Estimates for ideal, clean interfaces

We ran surrogate r2SCAN+rVV10 on a ScGe2 (021) (Cmcm)/V3B2 (201) (P4/mbm) stack and found that its work of separation is 3.24 J/m². We ran surrogate r2SCAN+rVV10 on a MoN (10-10) (P63mc)/Ti3InN (100) (Pm-3m) stack and found that its work of separation is 4.3 J/m².